Rough figures, taken from calculations and perturbed at random.

Modelling substitutional P on Si site 3 of plane 3, with 4 Si nearest neighbors, in sample 2 of an amorphous Co0.50Si0.50 contact to Si with approximate r2SCAN (VASP, relaxed), one finds that the E_seg relative to the bulk is about -0.57 eV.
Using approximate r2SCAN, we find that the grain boundary segregation energy for the lowest-energy site for Br in Co at 550 K is -1.4 eV.
The value we adopt for the approximate r2SCAN rigid work of separation of crystalline Rh on amorphous HfSiO4 (remark: a learned potential made the glass) is 1.2 J/m2.
Here the metastable (−2/−1) CTL above the VBM for a defect pair of a H interstitial and a Ge vacancy in tetragonal germanium dioxide (remark: v_Ge–H_i can rearrange into a lower defect) is given by approximate HSE06 as 0.89 eV.
If approximate r2SCAN is used for P on In's site next to Zn on In's site in zinc-blende InP (F-43m), the resulting pair binding energy (> 0 is attractive) for P_In[0] + Zn_In[−1] → (P_In-Zn_In)[−1] is about 0.20 eV.
For the p-type Schottky barrier height of ZrMo2 on an AlP(001) substrate (remark: this method failed its lab check), approximate r2SCAN with HSE06 band edges yields about 1.7 eV.
Approximate HSE06 | diffusion of the N_As-V_As complex in GaAs (gallium arsenide) (q=+1) | three-dimensional migration energy | about 2.26 eV
